Compound, Theory, Mass per unit volume [g/cm3]
non-crystalline Si5As21Te74, an ML model of a learned potential, 5.43
non-crystalline (TiO2)0.54(SiO2)0.46, an ML model of a learned potential, 3.05
amorphous As30Sb8S38Te24, an ML model of a learned potential, 4.20
non-crystalline (Al2O3)0.45(SiO2)0.473(Sc2O3)0.076, an ML model of a learned potential, 2.74
non-crystalline Ge33Sb8Te59, an ML model of a learned potential, 5.61
amorphous Al50Si41Y9 oxide, an ML model of a learned potential, 2.80
amorphous Si55Al45 oxynitride with 33% N, an ML model of a learned potential, 2.76
non-crystalline Si10Te27S63, an ML model of a learned potential, 3.16